Machine-learning estimates, not calculations

Within ML-predicted r2SCAN+rVV10, GaN(10-10) (P63mc) covered by MoTe2(0001) (P63/mmc) is found to have an ideal work of separation of 0.5 J m-2. Within ML-predicted r2SCAN+rVV10, LuMg(110) (Pm-3m) covered by ZrS(001) (P4/nmm) is found to have an ideal work of separation of 1.6 J m-2. Within ML-predicted r2SCAN+rVV10, Ta(110) (Im-3m) covered by MgAg(100) (Pm-3m) is found to have an ideal work of separation of 2.8 J m-2. LaPd3(100) (Pm-3m) covered by Gd2BiO2(001) (I4/mmm) was studied in ML-predicted r2SCAN+rVV10, where its ideal work of separation equals 3.2 J m-2. Within ML-predicted r2SCAN+rVV10, Al(111) (Fm-3m) covered by Zr(10-10) (P63/mmc) is found to have an ideal work of separation of 3.1 J m-2. Tl(0001) on TaN(10−11) (ε-TaN structure) was studied in ML-predicted r2SCAN+rVV10 (remark: this method has passed no lab check, and failed one on pairs that react), where its ideal work of separation equals 1.4 J m-2. the IrO2(101) (rutile type)/Ru(0001) interface was studied in ML-predicted r2SCAN+rVV10 (remark: this method has passed no lab check, and failed one on pairs that react), where its ideal work of separation equals 3.5 J m-2. W(111) (Pm-3n) covered by LaZn(100) (Pm-3m) was studied in ML-predicted r2SCAN+rVV10, where its ideal work of separation equals 4.1 J m-2. Within ML-predicted r2SCAN+rVV10, Cmcm Hf3AlN(001) on Cmcm ZrGe2(021) is found to have an ideal work of separation of 2.8 J m-2. I41/amd Sn(100) on P-43m Cu3TaTe4(110) was studied in ML-predicted r2SCAN+rVV10 (remark: this method failed a lab check: work of separation), where its ideal work of separation equals 0.7 J m-2. Within ML-predicted r2SCAN+rVV10, TlI(010) (Cmcm) covered by Na2PtO2(011) (Immm) is found to have an ideal work of separation of 0.6 J m-2.